crystal; symmetry; case; method; remark; result
In3 N6 W4; No. 12; (31-1) surface plane; ML-DFT (PBEsol); -; work function 4.15 eV
Ca1 O7 Ra1 V2; No. 62; (201) surface plane, from the bulk band edges; ML-HSE06 hybrid DFT; -; ionization energy 8.31 eV
Rh(111)/OsB2(110) interface; -; -; ML-r²SCAN+rVV10; this method failed a lab check; work of separation 4.60 J/m²
LaMg2(111) [Fd-3m] on a K2PtCl6(111) [Fm-3m] substrate; -; -; ML-r²SCAN+rVV10 with HSE06 band edges; this method failed a lab check; electron barrier 0.29 eV